Surrogate-model predictions

| formula | space group | case | theory | result |
|---|---|---|---|---|
| 4H-SiC | P6$_{3}$mc, hexagonal | manganese–hydrogen complex ($\mathrm{Mn_{i}}$–$\mathrm{H_{i}}$) | ML-predicted HSE06 | pairing energy (isolated defects minus complex) for $\mathrm{H_{i}}$ (q = +1) + $\mathrm{Mn_{i}}$ (q = +1) -> ($\mathrm{H_{i}}$–$\mathrm{Mn_{i}}$) (q = +2) 0.9 eV |
| θ-Al2O3 | C2/m | Ca on Al's site next to N on O's site | ML-HSE06 | pairing energy (isolated defects minus complex) for $\mathrm{Ca_{Al}}$ (q = 0) + $\mathrm{N_{O}}$ (q = +2) -> ($\mathrm{Ca_{Al}}$–$\mathrm{N_{O}}$) (q = +2) 2.56 eV |
| monoclinic HfO$_{2}$ | - | chromium–titanium complex ($\mathrm{Cr_{i}}$–$\mathrm{Ti_{Hf}}$) | surrogate HSE06 | pairing energy (isolated defects minus complex) for $\mathrm{Ti_{Hf}}$ (q = 0) + $\mathrm{Cr_{i}}$ (q = +2) -> ($\mathrm{Ti_{Hf}}$–$\mathrm{Cr_{i}}$) (q = +2) 0.54 eV |
| wurtzite GaN | P63mc | Mn on Ga's site next to Ni on Ga's site | ML-HSE06 | pairing energy (isolated defects minus complex) for $\mathrm{Mn_{Ga}}$ (q = -1) + $\mathrm{Ni_{Ga}}$ (q = -1) -> ($\mathrm{Mn_{Ga}}$–$\mathrm{Ni_{Ga}}$) (q = -2) -0.37 eV |
| diamond cubic Si | Fd-3m | Au on Si's site next to interstitial Ni | ML-HSE06 | pairing energy (isolated defects minus complex) for Fermi energy at mid-gap 0.64 eV |
| GaAs | - | magnesium–carbon complex ($\mathrm{Mg_{Ga}}$–$\mathrm{C_{Ga}}$) | ML-predicted HSE06 | pairing energy (isolated defects minus complex) for Fermi energy at mid-gap 0.52 eV |
| β-Ga$_{2}$O$_{3}$ | C2/m, monoclinic | gallium–carbon complex ($\mathrm{Ga_{i}}$–$\mathrm{C_{Ga}}$) | surrogate HSE06 | pairing energy (isolated defects minus complex) for $\mathrm{C_{Ga}}$ (q = +1) + $\mathrm{Ga_{i}}$ (q = +1) + 2 e⁻ -> ($\mathrm{C_{Ga}}$–$\mathrm{Ga_{i}}$) (q = 0) 3.3 eV |
| α-quartz SiO2 | P3221 | Nb on Si's site next to interstitial K | estimated HSE06 | pairing energy (isolated defects minus complex) for neutral pair from neutral constituents 3.09 eV |